Estimates, from a fitted model

One useful number: SbO2F has an ML-estimated static dielectric constant of 10.8. One useful number: HoGaO3 has an ML-estimated static dielectric constant of 15.4.